Machine-learning estimates, not calculations

La on Al's site next to interstitial Fe in alpha-Al2O3 (R-3c) was studied in surrogate HSE06 hybrid DFT, where its binding energy (positive if they attract) (La_Al(0) + Fe_i(0) + e⁻ → La_Al–Fe_i(-1)) equals 0.42 eV.
The P–La complex (P_Si–La_Si) in zinc-blende SiGe (alloy with ordered site occupancy) was studied in ML-estimated HSE06 hybrid DFT, where its binding energy (positive if they attract) (La_Si(0) + P_Si(+1) → La_Si–P_Si(+1)) equals 0.27 eV.
Within surrogate HSE06 hybrid DFT, the Ta–Nb complex (Ta_Zr–Nb_Zr) in monoclinic ZrO2 is found to have a binding energy (positive if they attract) (between neutral defects) of 0.39 eV.
Within ML-estimated HSE06 hybrid DFT, Sc on Hf's site next to W on Hf's site in HfO2 (Pca21) is found to have a binding energy (positive if they attract) (Sc_Hf(-1) + W_Hf(-4) → Sc_Hf–W_Hf(-5)) of -0.41 eV.
Sb on Cd's site next to interstitial F in zinc-blende CdTe (F-43m) was studied in surrogate HSE06 hybrid DFT, where its binding energy (positive if they attract) (Sb_Cd(+1) + F_i(-1) → Sb_Cd–F_i(0)) equals 0.45 eV.
Within ML-estimated HSE06 hybrid DFT, the Cr–Be complex (Cr_Si–Be_Si) in 4H-SiC (P6_3mc) is found to have a binding energy (positive if they attract) (Be_Si(0) + Cr_Si(+1) → Be_Si–Cr_Si(+1)) of 0.77 eV.
Within surrogate HSE06 hybrid DFT, Mg on Ca's site next to interstitial C in CaF2 (Fm-3m) is found to have a binding energy (positive if they attract) (Mg_Ca(0) + C_i(+1) → Mg_Ca–C_i(+1)) of 0.54 eV.
The Re–Ga complex (Re_Al–Ga_Al) in AlN was studied in surrogate HSE06 hybrid DFT, where its binding energy (positive if they attract) (Ga_Al(0) + Re_Al(+1) → Ga_Al–Re_Al(+1)) equals 0.01 eV.
Within ML-predicted HSE06 hybrid DFT, the Cr–Hf complex (Cr_i–Hf_Mg) in MgO is found to have a binding energy (positive if they attract) (between neutral defects) of 0.98 eV.
The Hf–Ga complex (Hf_Be–Ga_Be) in wurtzite BeO (P6_3mc) was studied in ML-estimated HSE06 hybrid DFT, where its binding energy (positive if they attract) (Fermi level at the valence band's top) equals -1.38 eV.
The Mg–C complex (Mg_Ti–C_O) in anatase TiO2 was studied in ML-predicted HSE06 hybrid DFT, where its binding energy (positive if they attract) (Fermi level at mid-gap) equals 1.91 eV.
The Zr–Ta complex (Zr_Sn–Ta_Sn) in rutile SnO2 (P4_2/mnm) was studied in ML-HSE06 hybrid DFT, where its binding energy (positive if they attract) (Fermi level at mid-gap) equals 0.16 eV.
Within estimated HSE06 hybrid DFT, the Li–As complex (Li_B–As_B) in h-BN is found to have a binding energy (positive if they attract) (between neutral defects) of 4.32 eV.
Within estimated HSE06 hybrid DFT, the Sn–Li complex (Sn_Ga–Li_Ga) in GaSb is found to have a binding energy (positive if they attract) (between neutral defects) of 1.18 eV.
Within surrogate HSE06 hybrid DFT, the Li–Fe complex (Li_i–Fe_i) in sinoite (Si2N2O) is found to have a binding energy (positive if they attract) (between neutral defects) of 1.13 eV.
Within estimated HSE06 hybrid DFT, the Ti–Se complex (Ti_C–Se_C) in C (Fd-3m) is found to have a binding energy (positive if they attract) (Se_C(0) + Ti_C(0) → Se_C–Ti_C(0)) of 1.2 eV.